{"compound": "triclinic Mg4Sc6Ti12Zn5O42", "space_group": "P-1, #2", "method": "ML-r2SCAN shifted to the HSE06 gap", "optical absorption coefficient for vertical transitions at a wavelength of 589 nm [per μm]": 0.0}
{"compound": "Ac2Y3Ga5Ag10S20", "space_group": "Pcca", "method": "ML-r2SCAN shifted to the HSE06 gap + SOC", "optical absorption coefficient for vertical transitions at a wavelength of 589 nm [per μm]": 0.2}
{"compound": "K3LiCe2Se6", "space_group": "C2/m", "method": "ML-r2SCAN+rVV10 shifted to the HSE06 gap", "optical absorption coefficient for vertical transitions at a wavelength of 589 nm [per μm]": 0.8}
{"compound": "hexagonal InGa2N3", "space_group": "P6_1, #169", "method": "ML-r2SCAN shifted to the HSE06 gap", "optical absorption coefficient for vertical transitions at a wavelength of 589 nm [per μm]": 0.9}
{"compound": "orthorhombic Mg3TeS2", "space_group": "Fdd2, #43", "method": "ML-r2SCAN+rVV10 shifted to the HSE06 gap", "optical absorption coefficient for vertical transitions at a wavelength of 589 nm [per μm]": 0.0}
{"compound": "tetragonal Sr3Zn2Cu3P8O28", "space_group": "I-4m2, #119", "method": "ML-r2SCAN shifted to the HSE06 gap", "optical absorption coefficient for vertical transitions at a wavelength of 589 nm [per μm]": 0.0}
{"compound": "tetragonal TlOF", "space_group": "P4_12_12, #92", "method": "ML-r2SCAN shifted to the HSE06 gap", "optical absorption coefficient for vertical transitions at a wavelength of 589 nm [per μm]": 2.0}
{"compound": "monoclinic SrMn2TiGe2O10", "space_group": "P2_1/m, #11", "method": "ML-r2SCAN+U shifted to the HSE06 gap", "optical absorption coefficient for vertical transitions at a wavelength of 589 nm [per μm]": 0.0}
{"compound": "trigonal Na2PuF6", "space_group": "P-31m, #162", "method": "ML-r2SCAN shifted to the HSE06 gap", "optical absorption coefficient for vertical transitions at a wavelength of 589 nm [per μm]": 0.0}
{"compound": "KCu2CrF8", "space_group": "P-1", "method": "ML-r2SCAN+U+rVV10 shifted to the HSE06 gap", "optical absorption coefficient for vertical transitions at a wavelength of 589 nm [per μm]": 0.0}
{"compound": "monoclinic Ca2GaCoCu2Ir2O10", "space_group": "Cm, #8", "method": "ML-r2SCAN+U shifted to the HSE06 gap", "optical absorption coefficient for vertical transitions at a wavelength of 589 nm [per μm]": 14.3}
{"compound": "tetragonal Dy2O2Te", "space_group": "I4/mmm, #139", "method": "ML-r2SCAN shifted to the HSE06 gap", "optical absorption coefficient for vertical transitions at a wavelength of 589 nm [per μm]": 0.0}